This document contains no calculations or measurements, only machine-learned estimates of what each named method would give. Some random noise has been added.

For the bulk-to-interface segregation energy of Ga on the Si sublattice at the interface of Mo (bcc) on Si(110) (remark: an idealized interface), estimated r²SCAN yields -0.4 eV.
With the estimated HSE06 functional, the binding energy (positive if they attract) (between neutral defects) for the selenium–barium complex (Se_Si–Ba_Ge) in zinc blende SiGe (compositionally ordered alloy) works out to about 2.9 eV.
In the estimated r²SCAN description of the Pd(111)/Al-terminated LiAlO2(101) junction incorporating 12.0 atoms of P per square nanometre (remark: not checked against measurements), the relaxed work of adhesion is 0.4 J/m².
Density functional theory with estimated r²SCAN puts the impurity-modified work of separation for Ag(111) in contact with B-terminated VB2(0001) across an interface containing H at 1 monolayer coverage (remark: not checked against measurements) at 0.2 J/m².
If estimated r²SCAN is used for Sb at a site normally held by Si where TiNi2Ga (relaxed from COD 1522461) meets Si(111) (remark: an idealized interface), the resulting segregation energy is -0.17 eV.
Based on estimated r²SCAN, the work of separation for Mg(0001) bonded to LaB6(111) with 7.6 S atoms per square nanometre in between (remark: not checked against measurements) is estimated at about 0.30 J/m².
If you need the segregation energy (best interface site versus semiconductor bulk, negative values favour pile-up) for the W interstitial at the junction of ZrGe2 (C49) and Ge(001) (remark: an idealized interface), estimated r²SCAN gives about -4.1 eV.
Using estimated HSE06, we find that the complex binding energy (positive means attraction) for neutral defects for F on Ge's site next to Na on Ge's site in diamond-cubic Ge (Fd-3m) is 3.3 eV.
With exchange and correlation described by estimated HSE06, the total binding energy (fully separated minus clustered, neutral charge states throughout) for a vacancy decorated with one C and one As on adjacent substitutional sites in diamond cubic Si (Fd-3m) is 2.3 eV.
The estimated r²SCAN functional places the energy of segregation (dopant at the optimal interface site minus dopant in the semiconductor) for the O_i defect at the interface that Si(001) forms with Ni3Ge (remark: an idealized interface) at -0.07 eV.
We consider the In(101)/VC(001) stack with N at a dose of 4.1e14 cm^-2 between the layers (remark: this method has passed no lab check, and failed one on pairs that react), for which the estimated r2SCAN+rVV10 relaxed separation energy per unit area is 1.0 J/m².
In the case of a H–Si defect pair (H(O)–Si(O)) in rutile (TiO2), the binding energy of the complex (energy cost of separating the pair) for neutral defects from estimated HSE06 is -1.05 eV.
At the estimated r²SCAN level, the interface segregation energy (referenced to the dopant inside the semiconductor, negative if the best interface site attracts it) for the BaSi6/Si(001) heterointerface hosting the P_Si substitutional defect (remark: an idealized interface) is -0.9 eV.
Question: For P on Zn's site next to interstitial Au in wurtzite ZnO (P63mc), what is the binding energy for neutral defects (positive means attraction) in estimated HSE06? Answer: 0.8 eV.
Density functional theory with estimated HSE06 puts the cumulative binding energy for the dopant-decorated vacancy Sn2SeV in diamond cubic silicon (Fd-3m, cubic) (remark: all defects neutral) at 4.6 eV.
